Rough figures, taken from calculations and perturbed at random

{"compound": "diamond cubic Si", "space_group": "Fd-3m", "system": "S on Si's site next to Sb on Si's site", "method": "approximate hybrid DFT (HSE06)", "pairing energy for neutral defects (> 0 is attractive) [eV]": 0.55}
{"compound": "monoclinic HfO2", "space_group": "P21/c, monoclinic", "system": "yttrium-hydrogen pair (Y_{Hf}–H_{i})", "method": "approximate hybrid DFT (HSE06)", "transition level (0/2−) below Ec [eV]": 1.77}
{"compound": "4H-SiC", "space_group": "P63mc, hexagonal", "system": "oxygen-hydrogen pair (O_{C}–H_{i})", "method": "approximate hybrid DFT (HSE06)", "pairing energy for (O_{C}-H_{i})³⁺ formed from O_{C}²⁺ + H_{i}⁺ (> 0 is attractive) [eV]": -0.81}
{"compound": "cubic diamond (C)", "system": "oxygen-vacancy complex (O_{C}–Vac_{C})", "method": "approximate hybrid DFT (HSE06)", "pairing energy for neutral defects (> 0 is attractive) [eV]": 5.39}